BiGa7In16La8Se6S42 (No. 15), T = 300 K by ML-r²SCAN+rVV10 -> frequency ω at which the normalized cumulative κ_L reaches 90% 76 cm-1
YOF (yttrium oxyfluoride) (No. 14), T = 300 K by ML-r2SCAN -> frequency ω at which the normalized cumulative κ_L reaches 90% 276 cm-1
Ga2ZnSe3S (No. 1), T = 300 K by ML-r²SCAN+rVV10 -> frequency ω at which the normalized cumulative κ_L reaches 90% 75 cm-1
RhCoAgF6 (No. 149), T = 300 K by ML-r²SCAN+U -> frequency ω at which the normalized cumulative κ_L reaches 90% 162 cm-1
In3Li2Na3Cs6P8 (No. 72), T = 300 K by ML-r²SCAN+rVV10 -> frequency ω at which the normalized cumulative κ_L reaches 90% 91 cm-1
Na2UO4 (Fd-3m), at 300 K by ML-r2SCAN -> frequency ω at which the normalized cumulative κ_L reaches 90% 321 cm-1
SrZn2B4H5IrW (No. 148), T = 300 K by ML-r2SCAN -> frequency ω at which the normalized cumulative κ_L reaches 90% 132 cm-1
Zn3Tl2Li6Ge4Te15 (No. 82), T = 300 K by ML-r²SCAN+rVV10 -> frequency ω at which the normalized cumulative κ_L reaches 90% 91 cm-1